ML estimates

With ML-r2SCAN and r2SCAN+rVV10, we obtain for Ba2AsCl in R-3m, No. 166 a lattice contribution to the static dielectric constant of 8.
Calculations on CuRhZrS4 in P4122, No. 91 with ML-r2SCAN meta-GGA yield a bulk modulus B of 101 GPa.
Calculations on Ba4RhP in C2/m, No. 12 with ML-r2SCAN+rVV10 yield a 700–1350 nm absorption cross section per volume of a sphere in water in the small-particle limit of 11 μm²/μm³.
Calculations on R-3m AgScO2(01-12) on P3221 SiO2(01-11) with ML-r2SCAN+rVV10 with HSE06 band edges yield a conduction band lineup (AgScO2 measured from SiO2) of -2.3 eV.
With ML-HSE06 hybrid DFT, we obtain for Cs2Ca2O3 in R-3m, No. 166 a mass density of 4.3 g cm⁻³.
Calculations on Y3Mg2Pd2Au7 in P4/mmm with ML-r2SCAN meta-GGA yield a density of states at the Fermi level of 0.43 per eV per atom.
Calculations on SrPd2Si2 in C2/m, No. 12 with ML-r2SCAN meta-GGA yield an imaginary permittivity ε″ at 633 nm of 14.
Calculations on substitutional Sr on the Cs site in Cs2PbF6 in P-3m1, No. 164 with ML-r2SCAN with HSE06 band edges (remark: further charges may be stable) yield a charge-state transition level (-/0) under the CBM of 1.0 eV.
With ML-r2SCAN+rVV10, we obtain for C15H9BF2O3 in P-1, No. 2 a valence-band separation E_v1 − E_v2 of 0.07 eV.
Calculations on CaMgAlBO5 in C2/c, No. 15 with ML-r2SCAN shifted to the HSE06 gap yield an index of refraction along c at a wavelength of 589 nm of 1.7.
With ML-r2SCAN meta-GGA, we obtain for Y3Gd5O12 in I212121, No. 24 (at 300 K) a frequency at 50% cumulative lattice thermal conductivity of 48 1/cm.
With ML-r2SCAN meta-GGA, we obtain for Mg4ZnO5 in Cmmm, No. 65 a cohesive energy of 5.0 eV per atom.